Estimated by a model fitted to DFT

Compound, Method, Remark, Work per unit area to separate the interface into two free surfaces [J/m2]
orthorhombic AgCu2PS4(010) deposited on rhombohedral RbLaO2(0001), surrogate r2SCAN+rVV10, -, 0.3
rutile IrO2(101) deposited on bcc W(110), surrogate r2SCAN+rVV10, -, 4.9
hexagonal WN(0001) deposited on orthorhombic VB(010), surrogate r2SCAN+rVV10, -, 6.8
hexagonal Hf(0001) deposited on cubic Cu3Au(111), surrogate r2SCAN+rVV10, -, 3.9
P21/c Co2Al9(001) on P6/mmm AlB2(10-12), surrogate r2SCAN+rVV10, -, 3.1
I4/m Ta4N5(100) on Pm-3n W(111), surrogate r2SCAN+rVV10, -, 4.7
cubic LaRh2(110) deposited on orthorhombic In4Te3(010), surrogate r2SCAN+rVV10, this method failed a lab check: work of separation, 1.4
tetragonal NbTe4(100) deposited on orthorhombic Ti6Ge5(011), surrogate r2SCAN+rVV10, -, 1.9
cubic CoSi2(110) deposited on orthorhombic Pd3Te2(010), surrogate r2SCAN+rVV10, -, 2.4
delafossite PtCoO2(01-12) deposited on fcc Ag(110), surrogate r2SCAN+rVV10, -, 1.6
hexagonal PtSb(10-10) deposited on cubic CoAl(110), surrogate r2SCAN+rVV10, -, 2.6
cubic LaRh2(100) deposited on cubic BeSe(100), surrogate r2SCAN+rVV10, this method failed a lab check: work of separation, 2.3
cubic SrN2O6(110) deposited on cubic La2Hf2O7(110), surrogate r2SCAN+rVV10, -, 0.7
hexagonal Hf(10-11) deposited on monoclinic CoGe(100), surrogate r2SCAN+rVV10, -, 4.8
Fd-3m HfMo2(110) on I4/mcm Ba3SiO5(112), surrogate r2SCAN+rVV10, this method failed a lab check: work of separation, 1.2
cubic HfN(100) deposited on PbFCl-type LaSF(001), surrogate r2SCAN+rVV10, this method failed a lab check: work of separation, 1.1